# Properties predicted by machine learning for possibly hypothetical materials (not calculations)

Sn(100) bonded to C(0001) (graphite structure) was studied in ML-r2SCAN+rVV10 (remark: this method failed a lab check), where its work of separation equals 0.38 J/m².
Within ML-DD-RSH-CAM, sulfur on the zinc site in SrZnS2 (Pmc21, No. 26) (remark: further charges may be stable) is found to have a transition level above valence band (+1/0) of 0.95 eV.
CaMg2(O2)(PO4)2 (C2/c, No. 15) was studied in ML-r2SCAN meta-GGA, where its shear modulus equals 31.4 GPa.
YBiO3 (Ibca, No. 73) was studied in ML-r2SCAN meta-GGA, where its mean electron mass equals 0.87 electron masses.
C12H18N4Se2 (C2/c, No. 15) was studied in ML-r2SCAN+rVV10, where its mean electron mass equals 3.3 electron masses.
La2Mg2Cu9Pt (R-3m) was studied in ML-r2SCAN meta-GGA, where its plasma frequency equals 3.61 eV.
SnTcO4 (Cmmm, No. 65) was studied in ML-r2SCANh, where its energy of formation equals -1.77 eV per atom.
Within ML-r2SCAN+rVV10, Fm-3m Al(111) on P4/nmm SrHCl(001) (remark: this method failed a lab check) is found to have a work of separation of 0.27 J/m².